Surrogate-model predictions

fcc Al [Fm-3m], O<sub>i</sub> diffusion by estimated r²SCAN → migration barrier 0.88 eV
garnet Y<sub>3</sub>Al<sub>5</sub>O<sub>12</sub> [Ia-3d], O-vacancy-assisted migration of O-site S, q = 0 by surrogate r²SCAN → migration barrier 3.67 eV
zinc-blende GaSb [F-43m], Ga-vacancy-assisted migration of Ga-site Ag, q = +1 by ML-r²SCAN → migration barrier 1.43 eV
zinc-blende GaP [F-43m], Hf<sub>i</sub> diffusion, q = 0 by ML-estimated r²SCAN → migration barrier 1.6 eV